Q: What does ML-r2SCAN+rVV10 give for Sc6NiPt (space group Amm2)?
A: The plasma energy ħω_p is 1.93 eV.

Q: What does ML-r2SCAN with HSE06's shift give for Zr0.88Ta0.09Ba0.03O2.02 glass (remark: a learned potential made the glass; this method failed a lab check)?
A: The predicted optical band gap Eg from the Tauc plot is 4.99 eV.

Task: estimate the ML-r2SCAN result for Al2SrSiS6 (space group #1).
Answer: static k value 12.0

Task: estimate the ML-r2SCAN with HSE06's shift result for Sb0.44Se0.24Ge0.22S0.1 glass (remark: a learned potential made the glass; this method failed a lab check).
Answer: predicted optical band gap Eg from the Tauc plot 0.45 eV

Task: estimate the ML-r2SCAN result for a Cr2Si4O11(101) slab (space group #4).
Answer: valence band maximum below the vacuum level 6.51 eV

Task: estimate the ML-r2SCAN with HSE06 band edges result for Zr3Cu4Si2/GaN (10-10) (remark: this method failed a lab check).
Answer: Schottky barrier to the conduction band 0.74 eV

Task: estimate the ML-r2SCAN+rVV10 result for Li (110) bonded to TiO2-terminated BaTiO3 (001) (cubic perovskite structure) (remark: this method failed a lab check).
Answer: interface separation energy 2.21 J m-2

Q: What does ML-r2SCAN+rVV10 give for Zn11Se10F2 (space group P-4m2)?
A: The bulk modulus B0 is 65 GPa.

Q: What does ML-r2SCAN+rVV10 with HSE06 band edges give for La (001) bonded to SrSnO3 (001) (orthorhombic perovskite structure)?
A: The Schottky barrier to the conduction band is -0.31 eV.

Q: What does ML-BEEF-vdW, on RPBE's structures give for the (001) surface of ZrCu (space group Cm)?
A: The O adsorption energy (BEEF-vdW) is -2.67 eV.

Q: What does ML-r2SCAN+rVV10 give for the LiSc(OH)4 bilayer (remark: this method failed a lab check)?
A: The separation energy per unit area is 0.536 J m-2.

Q: What does ML-r2SCAN give for an AlCd6Li12(3-1-21) slab (space group #148)?
A: The workfunction is 3.24 eV.